The (10-10) facet of BeSc4N3 (P63/mmc, hexagonal) was studied in ML-r2SCAN meta-GGA, where its workfunction equals 2.85 eV.